Within ML-r2SCAN+rVV10 with HSE06 band edges, a S dopant on a Te site in PoSr<sub>2</sub>Te in P4/nmm (growth conditions most conducive to defect formation) (remark: further charges may be stable) is found to have a formation energy at the VBM for charge state 0 of 0.57 eV.